Neural-network predictions for known or invented materials

With ML-r2SCAN+rVV10, we obtain for the (100) surface of Cs2SnTeS2 [Imm2] (from the bulk band edges) an IP of 4.7 eV.
Calculations on the (10-14) surface of TlScS2 [R-3m] (from the bulk band edges) with ML-r2SCAN+rVV10 yield an IP of 4.4 eV.
With ML-r2SCAN+U, we obtain for the (001) surface of AgInV2O7 [P-1] (from the bulk band edges) an IP of 6.9 eV.
Calculations on the (100) surface of Ba3V2H2O5 [I23] (from the bulk band edges) with ML-DFT (r2SCAN) yield an IP of 2.3 eV.
With ML-DFT (r2SCAN), we obtain for the (001) surface of Sb4MgO8 [P-1] (from the bulk band edges) an IP of 5.4 eV.
Calculations on the (101) surface of Li4PdCrO6 [C2] (from the bulk band edges) with ML-DFT (r2SCAN) yield an IP of 5.3 eV.
Calculations on the (101) surface of ordered Ca3GaSb1.5P1.5 [Pnma] (from the bulk band edges) with ML-hybrid DFT (HSE06) yield an IP of 3.3 eV.
Calculations on the (010) surface of Y2Ge2O7 [C2/m] (from the bulk band edges) with ML-DFT (r2SCAN) yield an IP of 6.1 eV.
With ML-hybrid DFT (HSE06), we obtain for the (111) surface of InSbO3 [P21] (from the bulk band edges) an IP of 6.6 eV.
With ML-DFT (r2SCAN), we obtain for the (100) surface of Ce2PaTl2Sn2Ge4S12 [C2/m] (from the bulk band edges) an IP of 4.2 eV.
Calculations on the (110) surface of RbAgSe3 [C2/c] (from the bulk band edges) with ML-r2SCAN+rVV10 yield an IP of 4.3 eV.
Calculations on the (301) surface of sillenite-type Bi12GeO20 (from the bulk band edges) with ML-hybrid DFT (HSE06) yield an IP of 6.0 eV.
Calculations on the (11-20) surface of ordered Hg0.2Zn0.8Te [R3m] (from the bulk band edges) with ML-r2SCAN+rVV10 yield an IP of 5.1 eV.
With ML-DFT (r2SCAN), we obtain for the (101) surface of BaAgSeF [P4/nmm] (from the bulk band edges) an IP of 4.1 eV.
With ML-hybrid DFT (HSE06), we obtain for the (001) surface of C26H38N2 [P-1] (from the bulk band edges) an IP of 5.1 eV.
Calculations on the (21-34) surface of CaNi2(PO4)2 [R-3] (from the bulk band edges) with ML-hybrid DFT (HSE06) yield an IP of 8.4 eV.
With ML-DFT (r2SCAN), we obtain for the (100) surface of Ba2Y2S5 [P2/m] (from the bulk band edges) an IP of 4.8 eV.
Calculations on the (10-2) surface of BaSbO3 [P21/c] (from the bulk band edges) with ML-hybrid DFT (HSE06) yield an IP of 3.9 eV.
With ML-hybrid DFT (HSE06), we obtain for the (100) surface of SrGe2S5 [P-1] (from the bulk band edges) an IP of 6.7 eV.
Calculations on the (0001) surface of InZrSbO6 [P-31c] (from the bulk band edges) with ML-hybrid DFT (HSE06) yield an IP of 8.9 eV.
Calculations on the (110) surface of Mg3In2P4 [Pnnm] (from the bulk band edges) with ML-DFT (r2SCAN) yield an IP of 4.9 eV.
Calculations on the (112) surface of TiGeO4 [Cmcm] (from the bulk band edges) with ML-DFT (r2SCAN) yield an IP of 7.8 eV.
Calculations on the (210) surface of BaCd2As2 [Pnma] (from the bulk band edges) with ML-hybrid DFT (HSE06) yield an IP of 4.0 eV.
Calculations on the (11-20) surface of AgAlO2 [R-3m] (from the bulk band edges) with ML-DFT (r2SCAN) yield an IP of 5.2 eV.